Estimated by a model fitted to DFT

Q: What does ML-estimated r²SCAN+rVV10 give for P-3m1 La2O3(01-11) on F-43m CuBr(111)A?
A: The work of separation is 0.76 J/m².

Task: estimate the ML-estimated r²SCAN+rVV10 result for Fd-3m CoAl2O4 (100) grown on F-43m AlAs (100).
Answer: work of separation 2.92 J/m²

Task: estimate the ML-estimated r²SCAN+rVV10 result for F-43m InP(100) on Fm-3m SnF3(110).
Answer: work of separation 0.67 J/m²

Q: What does ML-estimated r²SCAN+rVV10 give for P63/mmc Tm (0001) grown on R-3m RbHoS2 (0001) (remark: this method failed a lab check: work of separation)?
A: The work of separation is 0.3 J/m².

Task: estimate the ML-estimated r²SCAN+rVV10 result for Fm-3m ThSe (100) grown on Pa-3 PtAs2 (100) (remark: this method failed a lab check: work of separation).
Answer: work of separation 2.33 J/m²

Q: What does ML-estimated r²SCAN+rVV10 give for P-31c Ti6O (10-10) grown on Ibam Ti6Ge5 (110)?
A: The work of separation is 3.91 J/m².

Task: estimate the ML-estimated r²SCAN+rVV10 result for Pm-3m SrMg(111) on Fm-3m CaSe(100) (remark: this method failed a lab check: work of separation).
Answer: work of separation 0.65 J/m²

Q: What does ML-estimated r²SCAN+rVV10 give for P4/mmm FePt (001) grown on Pm-3m Cu3Au (100)?
A: The work of separation is 4.57 J/m².

Task: estimate the ML-estimated r²SCAN+rVV10 result for Rh (111) in contact with Pd2Si (10−11) (remark: this method has passed no lab check, and failed one on pairs that react).
Answer: work of separation 3.56 J/m²

Q: What does ML-estimated r²SCAN+rVV10 give for P63/mmc NiAs(10-11) on P63/mmc InSe(0001) (remark: this method failed a lab check: work of separation)?
A: The work of separation is 0.67 J/m².

Q: What does ML-estimated r²SCAN+rVV10 give for Im-3m Mo (110) grown on Immm Nb3B4 (001)?
A: The work of separation is 4.7 J/m².

Q: What does ML-estimated r²SCAN+rVV10 give for Im-3m Nb (110) grown on P6/mmm AlB2 (10-11)?
A: The work of separation is 4.76 J/m².